Crystal  Symmetry  System  Theory  Remark  Result
Mg2SnZrN4  Pmn2_1, no. 31  -  ML-DFT-r2SCAN  -  valence-band hole effective mass 2.00 mₑ
BaPd2Ga  Fm-3m, no. 225  -  ML-DFT-r2SCAN  -  estimated E_g 0.00 eV
HgMgS2  P-4m2, no. 115  (001) surface plane  ML-DFT-r2SCAN  -  VBM depth below vacuum 6.28 eV
Hf0.8P0.2O1.8N0.2/4H-SiC stack  -  -  ML-r²SCAN with hybrid band edges  a learned potential made the glass; this method failed a lab check  conduction band discontinuity (Hf0.8P0.2O1.8N0.2 relative to 4H-SiC) 1.23 eV
FeIn2F9  P-3m1, no. 164  (01-11) surface plane, from the bulk band edges  ML-DFT-HSE06  -  VBM depth below vacuum 11.64 eV
Rb3Na6Nb3Ge2Se18  P-1  -  ML-r²SCAN+rVV10  -  conduction-band effective mass 2.71 mₑ
CaFeSe2  C2/m, no. 12  -  ML-r²SCAN+rVV10  -  valence-band hole effective mass 3.3 mₑ
Ba3Fe2TiS8  Ama2, no. 40  -  ML-r²SCAN+U  -  conduction-band effective mass 5.3 mₑ
amorphous Al51Ni29Si20 oxide  -  -  ML-r²SCAN+rVV10  a learned potential made the glass  tensile modulus 119 GPa
Ge4H4Te2N2  P-1, no. 2  N–Te antisite pair, charge: 0  ML-r²SCAN+rVV10  -  formation energy of a close antisite pair 2.73 eV
interface of Zn0.8125Cd0.1875S0.25Se0.75 with In0.3125Ga0.6875P0.875Sb0.125, (001) orientation, at the in-plane lattice constant of InP  -  -  ML-HSE06+SOC  this method failed a lab check  valence band step from In0.3125Ga0.6875P0.875Sb0.125 to Zn0.8125Cd0.1875S0.25Se0.75 -0.82 eV
a-Ga26.4La14.7Ti2.2O38N18.7  -  -  an ML model of a learned potential  -  mass per unit volume 5.18 g/cm^3
LaAlO3 (10−14) (rhombohedral perovskite structure)–AgMg (110) interface  -  -  ML-r²SCAN+rVV10 with HSE06 band edges  -  electron Schottky barrier 1.06 eV
C14H18Br2N2Pd  P-1  -  ML-r²SCAN+rVV10  -  conduction-band effective mass 8.4 mₑ
KLiSi10O21  P2/c, no. 13  -  ML-DFT-HSE06  -  optical dielectric constant 2.27
amorphous Sb76Bi24 oxide  -  -  ML-r²SCAN+rVV10  a learned potential made the glass  per-atom formation energy -1.39 eV per atom
LiTi8V3Sn4  P4_2/mmc, no. 131  -  ML-DFT-r2SCAN  -  modulus of elasticity in shear 52 GPa
amorphous SiO2/HfO2 gate stack with 75% Mo–25% Sc oxide dipole layer  -  -  ML-DFT-r2SCAN  a learned potential made the glass; this method failed a lab check; the HfO2 is largely crystalline  threshold voltage shift -0.197 V
DyAsSe3  Pnma, no. 62  -  ML-DFT-r2SCAN  -  ΔE_f -1.12 eV per atom
W  Im-3m  dilute Sc solute  ML-DFT-r2SCAN  -  impurity solution energy relative to its pure element 0.17 eV
Hf2ZnIr  Fm-3m, no. 225  (111) surface plane  ML-DFT-r2SCAN  -  workfunction 3.80 eV
CaGdPt  Pnma, no. 62  (100) surface plane  ML-DFT-r2SCAN  -  E_surf 0.82 J/m²
C10H10N2O3  P-1, no. 2  -  ML-r²SCAN+rVV10 and HSE06  -  static dielectric constant ε_0 4.14
a-Ta-Hf-La-O (cation ratio Ta:Hf:La = 53:38:9)  -  -  ML-r²SCAN with HSE06's shift  a learned potential made the glass; this method failed a lab check  estimated Tauc gap 4.85 eV